Estimated by a model fitted to DFT

m-HfO2, nitrogen–lithium defect pair (N_i–Li_i) by estimated HSE06 hybrid DFT (remark: shallow levels aren't counted) => trap level Et − Ev (+2/0) 2.24 eV
ordered Hf0.5Zr0.5O2 (Pc), zinc–lanthanum defect pair (Zn_Hf–La_Zr), long-range-ordered alloy by ML-predicted HSE06 hybrid DFT => association energy for n-type limit, EF = Ec (positive = bound) -0.15 eV
MgO (Fm-3m), hydrogen–beryllium defect pair (H_i–Be_i) by surrogate HSE06 hybrid DFT => association energy for neutral pair from neutral constituents (positive = bound) 2.51 eV
diamond-cubic Ge (Fd-3m), lithium–gallium defect pair (Li_Ge–Ga_Ge) by ML-HSE06 hybrid DFT (remark: shallow levels aren't counted) => trap level Et − Ev (-1/-2) 0.26 eV
cuprite Cu2O (Pn-3m), silver diffusing interstitially, +2 charge state by estimated r2SCAN meta-GGA => migration barrier 0.41 eV
orthorhombic YF3 (Pnma), tin diffusing interstitially, neutral by ML-predicted HSE06 hybrid DFT => migration barrier 0.62 eV
monoclinic Ga2O3, tungsten–silicon defect pair (W_Ga–Si_Ga) by ML-estimated HSE06 hybrid DFT => association energy for neutral pair from neutral constituents (positive = bound) -0.04 eV
monoclinic ZrO2 (P21/c), silicon diffusing interstitially, -2 charge state by surrogate r2SCAN meta-GGA => migration barrier 2.03 eV
quartz (SiO2) (P3221), vacancy–strontium defect pair (V_Si–Sr_Si) by ML-predicted HSE06 hybrid DFT (remark: shallow levels aren't counted) => trap level Et − Ev (-4/-6) 6.49 eV
SiC (P63mc), Sn migration by the vacancy mechanism, 4H, on Si's site, paired with a vacancy of Si, charge +1 by ML-estimated r2SCAN meta-GGA => migration barrier 6.35 eV
hexagonal GaN, lithium–sulfur defect pair (Li_i–S_N) by ML-estimated HSE06 hybrid DFT => association energy for EF = Ev + Eg/2 (positive = bound) -0.42 eV
zinc-blende GaAs (F-43m), Lu on Ga's site next to S on As's site by surrogate HSE06 hybrid DFT => association energy for neutral pair from neutral constituents (positive = bound) 0.3 eV